# Values estimated by a neural network (not first-principles results)

Tm$_{6}$Ga$_{3}$Co$_{4}$Ge$_{8}$ [P2$_{1}$/m] / ML-r2SCAN meta-GGA / B$_{0}$: 106 GPa
TbSc$_{3}$TlCr$_{3}$NO [C2/m] / ML-r2SCAN meta-GGA / B$_{0}$: 101 GPa
BeIn$_{2}$Te$_{4}$ [P622] / ML-GW (G₀W₀@HSE06) / estimated energy band gap: 1.8 eV
Ti$_{3}$Rh [Pm-3n], rhodium–titanium anti-site defect pair, charge: 0 / ML-r2SCAN meta-GGA / site-exchange energy for two neighboring atoms: 0.9 eV